Approximate values from a learned model for possibly hypothetical materials (not simulated directly).

- monolayer SnS2 on graphite: ML-r2SCAN+rVV10 work of adhesion W_adh for rigid separation 0.3 J/m²
- ML MoTe2 contacted by Bi(0001): ML-r2SCAN+rVV10 work of adhesion W_adh for rigid separation 0.3 J/m²
- monolayer WSe2 on Ni(111): ML-r2SCAN+rVV10 work of adhesion W_adh for rigid separation 1.1 J/m²
- ML MoTe2 contacted by Cu3Au(111): ML-r2SCAN+rVV10 work of adhesion W_adh for rigid separation 0.9 J/m²
- monolayer MoS2 on RhTe2: ML-r2SCAN+rVV10 work of adhesion W_adh for rigid separation 0.3 J/m²
- ML WSSe (S side down) contacted by VTe2: ML-r2SCAN+rVV10 work of adhesion W_adh for rigid separation 0.3 J/m²
- monolayer WS2 on Cd(0001): ML-r2SCAN+rVV10 work of adhesion W_adh for rigid separation 0.4 J/m²
- ML InSe contacted by HfN(100): ML-r2SCAN+rVV10 work of adhesion W_adh for rigid separation 2.2 J/m²
- ML SnS2 contacted by TaS2: ML-r2SCAN+rVV10 work of adhesion W_adh for rigid separation 0.2 J/m²
- ML ZrSe3 contacted by AuAl2(111): ML-r2SCAN+rVV10 work of adhesion W_adh for rigid separation 1.5 J/m²
- ML BiOBr contacted by Pd(100): ML-r2SCAN+rVV10 work of adhesion W_adh for rigid separation 0.8 J/m²
- ML α-In2Se3 (tetrahedral In down) contacted by Ru(0001): ML-r2SCAN+rVV10 work of adhesion W_adh for rigid separation 2.2 J/m²
- ML WSi2N4 contacted by As(01-12): ML-r2SCAN+rVV10 work of adhesion W_adh for rigid separation 0.3 J/m²
- ML Bi2Te3 contacted by Au(100): ML-r2SCAN+rVV10 work of adhesion W_adh for rigid separation 0.9 J/m²
- ML SnSe contacted by As(0001): ML-r2SCAN+rVV10 work of adhesion W_adh for rigid separation 0.4 J/m²
- ML SnSe2 contacted by Pd(110): ML-r2SCAN+rVV10 work of adhesion W_adh for rigid separation 2.3 J/m²
- monolayer antimonene on IrO2(110): ML-r2SCAN+rVV10 work of adhesion W_adh for rigid separation 2.4 J/m²
- ML WSe2 contacted by VSe2: ML-r2SCAN+rVV10 work of adhesion W_adh for rigid separation 0.3 J/m²
- ML HfS2 contacted by PdBi2: ML-r2SCAN+rVV10 work of adhesion W_adh for rigid separation 0.4 J/m²
- ML HfSe2 contacted by VTe2: ML-r2SCAN+rVV10 work of adhesion W_adh for rigid separation 0.3 J/m²
- ML ZrNCl contacted by Nb(100): ML-r2SCAN+rVV10 work of adhesion W_adh for rigid separation 1.2 J/m²
- ML WSSe (S side down) contacted by TiN(100): ML-r2SCAN+rVV10 work of adhesion W_adh for rigid separation 0.7 J/m²
- monolayer ZrSe3 on Zn(0001): ML-r2SCAN+rVV10 work of adhesion W_adh for rigid separation 0.7 J/m²
- ML WSSe (S side down) contacted by Zr(10-10): ML-r2SCAN+rVV10 work of adhesion W_adh for rigid separation 2.9 J/m²
- ML SnO contacted by ZrSiSe: ML-r2SCAN+rVV10 work of adhesion W_adh for rigid separation 0.3 J/m²
- ML α-In2Se3 (tetrahedral In down) contacted by Cu(110): ML-r2SCAN+rVV10 work of adhesion W_adh for rigid separation 0.9 J/m²
- ML ZrS3 contacted by VTe2: ML-r2SCAN+rVV10 work of adhesion W_adh for rigid separation 0.3 J/m²
- ML MoSi2N4 contacted by Rh(110): ML-r2SCAN+rVV10 work of adhesion W_adh for rigid separation 0.8 J/m²
- ML phosphorene contacted by Cu(110): ML-r2SCAN+rVV10 work of adhesion W_adh for rigid separation 1.7 J/m²
- ML HfSe2 contacted by TiN(100): ML-r2SCAN+rVV10 work of adhesion W_adh for rigid separation 0.9 J/m²
- ML h-BN contacted by AuIn2(111): ML-r2SCAN+rVV10 work of adhesion W_adh for rigid separation 0.3 J/m²
- ML MoSe2 contacted by TaS2: ML-r2SCAN+rVV10 work of adhesion W_adh for rigid separation 0.4 J/m²